Surrogate-model predictions

When a nearest-neighbor pair of Sr on the Hf site and substitutional As on the Hf sublattice in monoclinic HfO2 (P21/c) is calculated with ML-predicted HSE06, the binding energy for As_Hf(-1) + Sr_Hf(-2) → As_Hf–Sr_Hf(-3) is 0.01 eV.